ML-r²SCAN predicts that LiHf₃GaC₄ (R3m, #160) has a resistivity ρ at 300 K of 49 μΩ cm.

ML-r²SCAN predicts that MoGa2 (Fddd) has a resistivity ρ at 300 K of 40 μΩ cm.

ML-r²SCAN gives TlAg₄Se₃ (P4/mmm, #123) a resistivity ρ at 300 K of 88 μΩ cm.

ML-GGA-PBEsol predicts that Sc₆Ta₃N₃O₄ (Immm, #71) has a resistivity ρ at 300 K of 30 μΩ cm.

ML-r²SCAN gives PaB₂ (P6̄2m, #189) a resistivity ρ at 300 K of 19 μΩ cm.

ML-r²SCAN predicts that Au₂AgIn (Fm3̄m, #225) has a resistivity ρ at 300 K of 8 μΩ cm.

ML-r²SCAN predicts that Sr₄PdCu₃ (Pmm2, #25) has a resistivity ρ at 300 K of 16 μΩ cm.

ML-GGA-PBEsol gives Hf₂TaGe₆ (C222, #21) a resistivity ρ at 300 K of 18 μΩ cm.

ML-GGA-PBEsol predicts that MnFeAl₄N₆ (R3m, #160) has a resistivity ρ at 300 K of 64 μΩ cm.

ML-r²SCAN gives Ag₅Ga₂Sn₂ (P1̄, #2) a resistivity ρ at 300 K of 20 μΩ cm.

ML-r²SCAN predicts that InTi4N5 (R3) has a resistivity ρ at 300 K of 61 μΩ cm.

ML-r²SCAN predicts that Sc₆MnNi (Aea2, #41) has a resistivity ρ at 300 K of 164 μΩ cm.